Estimates, from a fitted model

# ML-estimated Poisson coefficient; ML-estimated mean atomic volume [Å^3]
Ge2 S7 Sm2 = 0.29 23.3
Li0.94Cu0.06I = 0.26 27.6
cerium nitride (CeN₂) = 0.29 12.97
iron copper boride (Fe₃CuB₂) = 0.27 9.44
F₂ = 0.27 15.15